Compound  Theory  Remark  Electron barrier height [eV]
1L arsenene contacted by Zn(10-10)  ML-r2SCAN+rVV10 with HSE06 band edges  this method failed a lab check  0.74
1L ZrNCl contacted by Ag(111)  ML-r2SCAN+rVV10 with HSE06 band edges  this method failed a lab check  0.12
1L h-BN contacted by ZrC(100)  ML-r2SCAN+rVV10 with HSE06 band edges  this method failed a lab check  2.40
1L ZrS2 contacted by NiSi2(111)  ML-r2SCAN+rVV10 with HSE06 band edges  this method failed a lab check  0.41
1L PdSe2 contacted by In(101)  ML-r2SCAN+rVV10 with HSE06 band edges  this method failed a lab check  0.61
1L ZrS3 contacted by ZrSiS  ML-r2SCAN+rVV10 with HSE06 band edges  this method failed a lab check  0.24
1L antimonene contacted by TiC(100)  ML-r2SCAN+rVV10 with HSE06 band edges  this method failed a lab check  0.86
1L PtS2 contacted by NiTe2  ML-r2SCAN+rVV10 with HSE06 band edges  this method failed a lab check  0.68